Approximate values: calculated results with some random noise added.

The metastable (+1/0) thermodynamic transition level above the valence band edge for an indium-for-tin substitution complexed with a nitrogen-for-oxygen substitution (In(Sn)–N(O)) in rutile tin dioxide (#136), according to approximate DFT (r2SCAN), is about 0.10 eV.
Note that the approximate hybrid DFT (HSE06) binding energy of the complex for neutral pair from neutral constituents (energy cost of separating the pair) for a calcium-for-zirconium substitution complexed with a niobium-for-zirconium substitution (Ca(Zr)–Nb(Zr)) in monoclinic zirconia (#14) (remark: the host may rearrange around Ca_Zr(0)) is about 2.45 eV.
With the approximate DFT (r2SCAN) functional, the CBO (Si0.5Ge0.5 relative to Si) for the interface of Si0.5Ge0.5 grown on (110) silicon (remark: the alloy is an ordered stand-in) works out to about -0.01 eV.
For a substitutional Sn impurity (Ga or In site) at the In0.5Ga0.5P/GaAs(001) interface (2D concentration of 1.56×10¹⁴ atoms per cm²), the approximate DFT (r2SCAN) ΔE for solute transfer (bulk GaAs → bulk In0.5Ga0.5P) is about 0.09 eV.
If approximate DFT (r2SCAN) is used for substitutional Mg on Ge or Si sites at the Si0.75Ge0.25/Si(110) interface (2D concentration of 1.19×10¹⁴ atoms per cm²) (remark: another sort of site lies lower; the alloy is an ordered stand-in), the resulting impurity energy at the interface relative to the Si interior is about -0.23 eV.
